Every entry in this file is a machine-learned estimate of what the listed functional would return, not a calculated or measured result. Some random noise has been added.

Question: For the La/Si(001) heterointerface hosting In on a host lattice site (remark: an idealized interface), what is the interface segregation energy (lowest-energy interface site minus semiconductor bulk site) in ML-r2SCAN? Answer: -1.59 eV.
For an extra Nb atom between lattice sites placed at the ErSi-on-Ge(001) interface (remark: an idealized interface), the energy of segregation (dopant at the optimal interface site minus dopant in the semiconductor) at the ML-r2SCAN level of theory is -1.58 eV.
ML-r2SCAN | the Li_i defect at the Si(001) face beneath a layer of La (fcc) (remark: an idealized interface) | dopant segregation energy | -0.3 eV
Next is amorphous Lu0.8Ti0.2O1.6 on Si(001) with an interstitial Mn atom at the interface (remark: an idealized interface; a learned potential made the glass), where ML-r2SCAN puts the dopant segregation energy (best interface site relative to the semiconductor interior, negative if the interface is preferred) at -0.1 eV.
Question: For Pd3B on Si(001) with interstitial Nb at the interface (remark: an idealized interface), what is the interfacial dopant segregation energy in ML-r2SCAN? Answer: about -2.45 eV.
For a single N interstitial located at the SiGe(001)/Lu (hcp) boundary (remark: an idealized interface), the ML-r2SCAN interface segregation energy (referenced to the dopant inside the semiconductor, negative if the best interface site attracts it) is -3.7 eV.
